Predictions of a model fitted to DFT for materials that may not exist

According to ML-r2SCAN+rVV10, a-Y0.4Zr0.33Al0.14Hf0.13O1.73 (remark: a learned potential made the glass) has a Young's modulus of 130 GPa.